Machine-learning estimates, not calculations

Pm-3m SmRh(110) on Pnnm CaBr2(010); ML-estimated r²SCAN+rVV10 (remark: this method failed a lab check: work of separation); interface separation energy 0.62 J m-2